Calculated results with some random noise added

Crystal; Symmetry; System; Method; Remark; Result
diamond cubic elemental silicon; No. 227; Sn–Al complex (Sn_Si–Al_Si); approximate HSE; Al_Si–Sn_Si(0) may not be converged; binding energy (positive if bound) for Al_Si^- + Sn_Si^0 + h⁺ → (Al_Si–Sn_Si)^0 0.25 eV
3C-SiC; F-43m; C on Si's site next to interstitial H; approximate HSE; -; binding energy (positive if bound) for neutral pair from neutral constituents 1.95 eV
monoclinic zirconium(IV) oxide; -; vacancy–Sc complex (V_O–Sc_Zr); approximate HSE; the host may rearrange around Sc_Zr(+1); binding energy (positive if bound) for Fermi level at the host's own trapped hole's level 0.51 eV
monoclinic hafnium(IV) oxide; -; O–Si complex (O_i–Si_Hf); approximate HSE; -; binding energy (positive if bound) for Si_Hf^0 + O_i^2- → (Si_Hf–O_i)^2- 0.97 eV
corundum (aluminum(III) oxide); -; Cu–C complex (Cu_i–C_O); approximate HSE; a level of C_O–Cu_i may be missing; acceptor level (0/−) above E_v 4.26 eV
wurtzite aluminium nitride; -; Y–Ga complex (Y_Al–Ga_Al); approximate HSE; -; binding energy (positive if bound) for Fermi level at the valence band maximum -0.1 eV
ordered Hf0.5Zr0.5O2; No. 7; Y–Sc complex (Y_Hf–Sc_Hf), ordered alloy; approximate HSE; "the host may rearrange around Sc_Hf–Y_Hf(+2); the host may rearrange around Sc_Hf–Y_Hf(+1)"; double donor level (2+/+) above E_v 0.11 eV
wurtzite zinc monoxide; -; H–F complex (H_i–F_O); approximate HSE; F_O–H_i(+2) is lower with its parts further apart; transition level (2+/0) below E_c -0.08 eV
wurtzite GaN; P63mc; Ge on Ga's site next to a vacancy of Ga; approximate HSE; -; double acceptor level (−/2−) above E_v 2.4 eV
Ga2O3; C2/m; Co migration by the interstitial mechanism, β-phase, charge +3; approximate r²SCAN; "r2SCAN's barrier changed by -0.31 eV from the smaller supercell to the larger, so it may not be converged in the cell's size; At the highest saddle the closed shell isn't the lowest electronic state; If the spin changes on the way, to 4 unpaired electrons, the barrier in r2SCAN in the smaller cell could be as low as 1.05 eV; In r2SCAN, in the smaller cell, this record's own spin lies at only 0.96 eV at the highest saddle of the path with 4 unpaired electrons; If the spin changes on the way, to 2 unpaired electrons, the barrier in r2SCAN could be as low as 0.83 eV; If the spin changes on the way, to 2 unpaired electrons, the barrier in HSE06 could be as low as 0.78 eV; In r2SCAN, in the smaller cell, this record's own spin lies at only 0.80 eV at the highest saddle of the path with 2 unpaired electrons"; migration barrier E_m in the [0 1 0] direction 1.82 eV